Q: What does ML-r2SCAN+rVV10 with HSE06 band edges give for Mo(110)/SrF2(110) (fluorite type)?
A: The electron barrier is 3.02 eV.

Q: What does ML-r²SCAN give for Ni2Lu2I [P63/mmc, hexagonal]?
A: The formation energy is -0.68 eV per atom.

Task: estimate the ML-r2SCAN+rVV10 result for amorphous P–Hf–Ga–O (19.3 at.% P, 8.6 at.% Hf, 2.8 at.% Ga and 69.4 at.% O) (remark: a learned potential made the glass).
Answer: density 4.11 g/cm³

Task: estimate the ML-r2SCAN+rVV10 result for Ag3Sr2K2Sb3 [I-42m, tetragonal].
Answer: hole mass 0.32 m_e

Task: estimate the ML-r2SCAN with hybrid band edges result for a-Si0.7Hf0.3O2/SiGe (remark: a learned potential made the glass; this method failed a lab check).
Answer: electron barrier 3.07 eV

Task: estimate the ML-r²SCAN result for neutral V_Sc in Mg2Sc [Fd-3m, cubic] (Sc-rich growth conditions).
Answer: formation energy 1.94 eV

Q: What does ML-r²SCAN give for Au9Mg3Y2 [C222, orthorhombic]?
A: The shear modulus is 33.8 GPa.

Q: What does ML-r2SCAN+rVV10 give for MgLa2SiO6 [R-3, rhombohedral]?
A: The formation energy is -3.54 eV per atom.

Q: What does ML-HSE give for the (11-1) surface of C10H11ClO3 [Cc, monoclinic] (from the bulk band edges)?
A: The ionization energy is 6.33 eV.

Task: estimate the ML-r²SCAN result for Ca3SrTeSe3O12 [Cm, monoclinic].
Answer: static dielectric constant 10.1

Q: What does ML-r²SCAN give for Zr4Mn8Zn4Cu [P-4m2]?
A: The shear modulus is 53 GPa.

Task: estimate the ML-r2SCAN+U+rVV10 result for the (001) surface of NaSmNiTeO6 [P21] (remark: 4f levels left out).
Answer: ionization energy 5.52 eV

Q: What does ML-r2SCAN+rVV10 with HSE06 band edges give for Im-3m Ra(100) on Cmc21 Ge2ON2(110) (remark: this method failed a lab check)?
A: The electron barrier is 0.92 eV.

Q: What does ML-r²SCAN give for Zr5Si3 on β-Ga2O3(001)?
A: The interface energy is -1.99 J/m².

Q: What does ML-r²SCAN give for amorphous WTiB (atomic ratio W:Ti:B = 68:25:7) (remark: a learned potential made the glass)?
A: The formation energy is 0.23 eV/atom.

Q: What does ML-r2SCAN+rVV10 give for a film of NiPS3(001) on CuAlTe2(110), coincidence cell 2 (remark: this method failed a lab check)?
A: The work of separation is 0.20 J/m².

Task: estimate the ML-r2SCAN+rVV10 result for B14H13N3 [P4122, tetragonal].
Answer: electron effective mass 4.4 electron masses

Task: estimate the ML-r2SCAN+rVV10 with HSE06 band edges result for Co(0001)/KCl(110) (rock salt type).
Answer: electron barrier 2.51 eV

Task: estimate the ML-r²SCAN result for a dilute Mo dopant in Ru [P63/mmc, hexagonal].
Answer: heat of solution from its element -0.24 eV

Q: What does ML-r²SCAN give for Zn2AsI [I-42d, tetragonal] (temperature: 300)?
A: The mean lattice thermal conductivity with one isotope of each element at 300 K by the Boltzmann equation in r2SCAN is 0.94 W/(m K).

Q: What does ML-r²SCAN give for PtSn on GaN(0001)?
A: The interface energy is 1.64 J/m².

Q: What does ML-r2SCAN+rVV10 give for Pm-3m NbRh3(110) on P42/mnm GeO2(100) (remark: this method failed a lab check)?
A: The work of separation is 2.20 J/m².

Q: What does ML-r2SCAN+rVV10 give for the (010) surface of C4H6CdO6 [P-1, triclinic]?
A: The surface energy is 0.35 J/m².

Task: estimate the ML-r²SCAN result for a dilute Co dopant in face-centered cubic Pd.
Answer: heat of solution from its element -0.13 eV